Estimated by a model fitted to DFT

{"compound": "trigonal Zr5Te6(10-10)/cubic Rh(111) interface", "method": "ML-r2SCAN+rVV10", "work of separation W_sep [J m-2]": 3.01}
{"compound": "cubic AuZn(100)/trigonal SiTe2(0001) interface", "method": "ML-r2SCAN+rVV10", "work of separation W_sep [J m-2]": 1.29}
{"compound": "cubic HoTl(110)/cubic GeTe(110) interface", "method": "ML-r2SCAN+rVV10", "remark": "this method failed a lab check: work of separation", "work of separation W_sep [J m-2]": 1.44}
{"compound": "hexagonal Pm(0001)/orthorhombic OsAs2(010) interface", "method": "ML-r2SCAN+rVV10", "remark": "this method failed a lab check: work of separation", "work of separation W_sep [J m-2]": 3.03}
{"compound": "hexagonal Co(0001)/hexagonal YSi2(10-11) interface", "method": "ML-r2SCAN+rVV10", "work of separation W_sep [J m-2]": 3.28}
{"compound": "I41/amd YSi2(001) on Pm-3m KMgF3(100)", "method": "ML-r2SCAN+rVV10", "remark": "this method failed a lab check: work of separation", "work of separation W_sep [J m-2]": 0.47}
{"compound": "trigonal CaZn2P2(10-11)/cubic PbS(111) interface", "method": "ML-r2SCAN+rVV10", "work of separation W_sep [J m-2]": 0.45}
{"compound": "hexagonal PtSb(10-11)/cubic PaIr3(100) interface", "method": "ML-r2SCAN+rVV10", "work of separation W_sep [J m-2]": 3.12}